Learned estimates of DFT results for possibly hypothetical materials:

With ML-r2SCAN, we obtain for Sr<sub>7</sub>Ir(BO<sub>3</sub>)<sub>6</sub> (space group #148) an effective mass of electrons of 19 m_0. With ML-r2SCAN, we obtain for KSc(SeO<sub>4</sub>)<sub>2</sub> (space group #12) an effective mass of electrons of 1.2 m_0. With ML-r2SCAN+rVV10, we obtain for Cs<sub>2</sub>PtTeS (space group #12) an effective mass of electrons of 0.8 m_0. Calculations on Na<sub>2</sub>Mg<sub>3</sub>F<sub>8</sub> (space group #166) with ML-r2SCAN yield an effective mass of electrons of 0.6 m_0. With ML-r2SCAN, we obtain for Al<sub>10</sub>Si<sub>2</sub>O<sub>19</sub> (space group #6) an effective mass of electrons of 0.5 m_0. Calculations on potassium scandium tetrafluoride (KScF<sub>4</sub>) (space group #144) with ML-r2SCAN yield an effective mass of electrons of 13 m_0. Calculations on Zn<sub>3</sub>NiCr<sub>8</sub>Se<sub>16</sub> (space group #160) with ML-r2SCAN yield an effective mass of electrons of 1.8 m_0. With ML-r2SCAN+rVV10, we obtain for C<sub>12</sub>H<sub>30</sub>ClKN<sub>6</sub>S<sub>6</sub> (space group #148) an effective mass of electrons of 3 m_0. With ML-r2SCAN, we obtain for ordered K<sub>0.5</sub>Li<sub>0.5</sub>F (space group #63) an effective mass of electrons of 0.6 m_0. With ML-r2SCAN, without spin-orbit coupling, over all directions, we obtain for Ra4SrO5 (space group I4/m) an effective mass of electrons of 0.5 m_0. Calculations on TaVO<sub>4</sub> (space group #109) with ML-r2SCAN yield an effective mass of electrons of 4 m_0. With ML-r2SCAN+rVV10, we obtain for S<sub>6</sub>H<sub>11</sub>Br<sub>2</sub>O<sub>4</sub>P (space group #2) an effective mass of electrons of 3 m_0. Calculations on CsYCu<sub>2</sub>OI<sub>4</sub> (space group #10) with ML-r2SCAN yield an effective mass of electrons of 0.9 m_0. With ML-r2SCAN+rVV10, we obtain for C<sub>17</sub>H<sub>17</sub>ClN<sub>2</sub>O<sub>3</sub> (space group #2) an effective mass of electrons of 8 m_0. Calculations on Cs<sub>3</sub>NbF<sub>8</sub> (space group #21) with ML-r2SCAN+rVV10 yield an effective mass of electrons of 29 m_0. Calculations on C<sub>12</sub>H<sub>13</sub>IN<sub>2</sub>O<sub>4</sub> (space group #4) with ML-r2SCAN+rVV10 yield an effective mass of electrons of 8 m_0. Calculations on Th2H8Se4O (space group P21/c) with ML-r2SCAN+rVV10 yield an effective mass of electrons of 4 m_0. With ML-r2SCAN+rVV10, we obtain for Hg<sub>2</sub>Be<sub>2</sub>ZnTe<sub>5</sub> (space group #119) an effective mass of electrons of 0.16 m_0. Calculations on ZnAl<sub>2</sub>B<sub>28</sub> (space group #1) with ML-r2SCAN yield an effective mass of electrons of 0.8 m_0. Calculations on In3GaTe4 (space group P63/mmc) with ML-HSE06 with spin-orbit coupling where it matters, over all directions yield an effective mass of electrons of 0.27 m_0. With ML-r2SCAN+rVV10, we obtain for C<sub>6</sub>H<sub>5</sub>ITa<sub>2</sub>O<sub>2</sub> (space group #2) an effective mass of electrons of 5 m_0. With ML-HSE06 with spin-orbit coupling where it matters, over all directions, we obtain for clinopyroxene CaMgGe<sub>2</sub>O<sub>6</sub> an effective mass of electrons of 0.4 m_0. Calculations on Sr<sub>6</sub>MgTi(BO<sub>3</sub>)<sub>6</sub> (space group #148) with ML-r2SCAN yield an effective mass of electrons of 24 m_0. With ML-r2SCAN+U, we obtain for Mg<sub>7</sub>Ti<sub>2</sub>GaFeNiO<sub>14</sub> (space group #8) an effective mass of electrons of 4 m_0. Calculations on C<sub>26</sub>H<sub>18</sub>Br<sub>2</sub>Hg<sub>2</sub>CuN<sub>4</sub>F<sub>6</sub>S<sub>2</sub> (space group #2) with ML-r2SCAN+rVV10 yield an effective mass of electrons of 18 m_0. With ML-r2SCAN, we obtain for HfSnTe₆O₁₆ (space group P1̄) an effective mass of electrons of 1.6 m_0. With ML-r2SCAN, we obtain for Sr6Be4Sn5O20 (space group P1) an effective mass of electrons of 0.4 m_0. Calculations on Mg2P2O7 (space group P21/c) with ML-r2SCAN yield an effective mass of electrons of 0.5 m_0. Calculations on C3H4TiO5 (space group Pc) with ML-r2SCAN+U+rVV10 yield an effective mass of electrons of 6 m_0. With ML-r2SCAN+rVV10, we obtain for As22H20N2O8 (space group C2/m) an effective mass of electrons of 1.2 m_0. Calculations on Mg<sub>3</sub>(BO<sub>3</sub>)P (space group #194) with ML-r2SCAN yield an effective mass of electrons of 0.4 m_0. Calculations on CsK<sub>18</sub>GdFe<sub>4</sub>S<sub>16</sub> (space group #5) with ML-r2SCAN+rVV10 yield an effective mass of electrons of 17 m_0.